Task: estimate the ML-r2SCAN+rVV10 result for amorphous Nb80Si20 oxide (remark: a learned potential made the glass).
Answer: E 61 GPa

Task: estimate the ML-r2SCAN+rVV10 result for amorphous (Sn0.46Zr0.36Si0.18)O2 (remark: a learned potential made the glass).
Answer: E 115 GPa